We used a machine-learned model to estimate what the named method would give for every value below; these are not calculations or measurements. Some random noise has been added.

The estimated r2SCAN prediction for the energy of segregation (dopant at the optimal interface site minus dopant in the semiconductor) of an interface between Mo3Ge and Ge(110) containing Te on the Ge sublattice (remark: an idealized interface) is -2.2 eV.
Going by estimated r2SCAN, the bulk-to-interface transfer energy (dopant energy at the best interface site minus that in the semiconductor) for the Sb-on-Si substitution at the buried interface of K (bcc)-covered Si(001) (remark: an idealized interface) should be -1.7 eV.
The estimated r2SCAN result for the segregation energy of interstitial Co at the Si(111) face beneath a layer of Re (remark: an idealized interface) is -3.13 eV.
Note on the N_Si substitutional defect at the Si3Ge(001) face beneath a layer of amorphous Al2O3 (remark: an idealized interface; a learned potential made the glass): segregation energy (dopant energy at the best interface site minus that inside the semiconductor) with estimated r2SCAN is about -2.41 eV.
In the estimated r2SCAN description of an interstitial O atom where ScZn meets Si(001) (remark: an idealized interface), the interface segregation energy (referenced to the dopant inside the semiconductor, negative if the best interface site attracts it) is about -1.7 eV.
The estimated r2SCAN data give the minimum segregation energy (interface minus semiconductor interior, at the most favourable site) for the amorphous ScTaO4/Si(001) heterointerface hosting the N_i defect (remark: an idealized interface; a learned potential made the glass) as about -1.4 eV.
For the P_Si substitutional defect at the interface that SiGe(110) forms with IrSi (remark: an idealized interface), the estimated r2SCAN interface segregation energy (lowest-energy interface site minus semiconductor bulk site) is about -0.6 eV.
We consider substitutional P on the Ge site at the buried interface of Hf2Si (CuAl2 type)-covered Ge(001) (remark: an idealized interface), for which the estimated r2SCAN segregation energy (final minus initial energy as the dopant leaves the semiconductor interior for the best interface site) is -1.7 eV.
Modelling the Be-on-Si substitution at the interface of LaZn (relaxed from COD 9008827) on Si(001) (remark: an idealized interface) with estimated r2SCAN, one finds that the energy of segregation (dopant at the optimal interface site minus dopant in the semiconductor) is -2.13 eV.
When substitutional Sb at an interface site in the Y2Au (relaxed from COD 2018284)/Si(110) stack (remark: an idealized interface) is treated with estimated r2SCAN, the segregation energy per dopant atom is about -1.9 eV.
With estimated r2SCAN, the interfacial dopant segregation energy for Te at a site normally held by Si in the interfacial region of amorphous Ti0.8Si0.2O2/SiGe(001) (remark: an idealized interface; a learned potential made the glass) is -0.7 eV.
Within the estimated r2SCAN approximation, the interface segregation energy (lowest-energy interface site minus semiconductor bulk site) for the Bi_Si substitutional defect at an interface site in the amorphous Y0.8Al0.2O1.5/Si(001) stack (remark: an idealized interface; a learned potential made the glass) takes the value 0.00 eV.
With the estimated r2SCAN functional, the segregation energy (best interface site versus semiconductor bulk, negative values favour pile-up) for an interstitial Hf atom at an interface site in the W/SiGe(110) stack (remark: an idealized interface) works out to -3.1 eV.
With the estimated r2SCAN functional, the segregation energy (best interface site versus semiconductor bulk, negative values favour pile-up) for interstitial Zr in the interfacial region of amorphous La0.9Ga0.1O1.5/SiGe(001) (remark: an idealized interface; a learned potential made the glass) works out to -5.7 eV.
For reference, the estimated r2SCAN energy of segregation (dopant at the optimal interface site minus dopant in the semiconductor) for Pt at an interstitial site at the Ge(001) face beneath a layer of Lu3Si5 (AlB2 type with ordered vacancies) (remark: an idealized interface) is about -3.39 eV.
